Read every value below as a machine-learned estimate of what the stated method would give, not as a calculation or measurement. Some random noise has been added.

The ML-predicted r2SCAN+rVV10 data give the separation energy per unit area (after relaxation, impurity kept on the side that minimizes the energy) for a layer of Sb(0001) on a substrate of Si-ended W5Si3-type W5Si3(110) with 3.0 atoms of N per square nanometre sandwiched between them (remark: this method has passed no lab check, and failed one on pairs that react) as 0.9 J/m².
The ML-predicted r2SCAN functional places the segregation energy (negative when the best interface site is more stable than a site inside the semiconductor) for the Cr/Ge(001) interface with the Mo_i defect (remark: an idealized interface) at about -4.0 eV.
Property: segregation energy per dopant atom; system: the FeCo2Si/Si(110) heterointerface hosting the Cl interstitial (remark: an idealized interface); ML-predicted r2SCAN value: -4.1 eV.
The segregation energy (dopant energy at the best interface site minus that inside the semiconductor) for the Sn_Ge substitutional defect at the interface that Ge(001) forms with Er5Si3 (remark: an idealized interface), according to ML-predicted r2SCAN, is -0.7 eV.
For the Ni interstitial at the interface of Ti on Ge(001) (remark: an idealized interface), the minimum segregation energy (interface minus semiconductor interior, at the most favourable site) at the ML-predicted r2SCAN level of theory is -2.63 eV.
For a defect pair in SiGe, ordered as zinc blende (the real alloy is random) with interstitial C next to a single Ni atom replacing Ge, the ML-predicted HSE06 neutral-state binding energy is 2.6 eV.
System: the Rh(001)-on-zircon-type ZrSiO4(101) interface carrying H at 0.50 monolayer coverage (remark: this method failed a lab check: a work of adhesion's change between two substrates); functional: ML-predicted r2SCAN+rVV10; relaxed separation work (lower of the values for leaving the impurity on the film or on the substrate): 1.6 J/m2.
Checked the ML-predicted r2SCAN best-site segregation energy (interface minus semiconductor interior) for a substitutional As atom at an interface site in the ZrN/Ge(001) stack (remark: an idealized interface) and got about -1.7 eV.
For W(110) deposited over F impurities at 1.1e15 cm⁻² on N-ended TaN(10-12) (tungsten carbide structure) (remark: this method has passed no lab check, and failed one on pairs that react), ML-predicted r2SCAN+rVV10 gives the relaxed work of separation (cost per unit area of detaching the film, with the impurity on the more favourable face) as 0.8 J/m2.
For the defect-defect binding energy of interstitial C and S on the O sublattice side by side in bixbyite Y2O3 (remark: all defects neutral), ML-predicted HSE06 yields 0.4 eV.
Entry for Nb(110)/Ru-ended RuSi(111) (caesium chloride structure) with B at an areal density of 4.3 nm^-2 between film and substrate (remark: not checked against measurements): ML-predicted r2SCAN film-substrate work of separation (including relaxation, with the impurity remaining on the surface where it is more stable) = 4.2 J/m2.
The ML-predicted r2SCAN+rVV10 relaxed work of adhesion for Cu(111) on trigonal boria-type B2O3(01-11) with an amount of Cl equivalent to 0.57 ML between them (remark: this method failed a lab check: a work of adhesion's change between two substrates) is 0.3 J/m².
Question: For one Cr atom in an interstitial position held at the Zn4V cluster in silicon (remark: all defects neutral), what is the interstitial-to-cluster binding energy in ML-predicted HSE06? Answer: about 2.1 eV.
For reference, the ML-predicted HSE06 binding energy (cost of moving the two defects far apart, all species neutral) for a substitutional F atom paired with a substitutional La atom at nearest-neighbour distance in C is about 7.75 eV.
Next is Te occupying one O site adjacent to the Nb_i defect in θ-Al2O3, where ML-predicted HSE06 puts the association energy (energy released on pairing, with all species neutral) at 0.6 eV.
Property: segregation energy per atom (most stable interface position minus a position inside the semiconductor); system: N substituting for Si placed at the amorphous Y0.6B0.4O1.5-on-Si(001) interface (remark: an idealized interface; a learned potential made the glass); ML-predicted r2SCAN value: about -1.0 eV.
The ML-predicted HSE06 number for the binding energy (separated minus paired, all defects neutral) of a single Sr atom replacing Si and Ni occupying one Si site side by side in zircon, ZrSiO4 is 0.23 eV.
Going by ML-predicted HSE06, the pairwise binding energy for a complex of vanadium substituting for Ge and the Pd_Ge substitutional defect at nearest-neighbour separation in Ge (remark: all defects neutral) should be 1.5 eV.
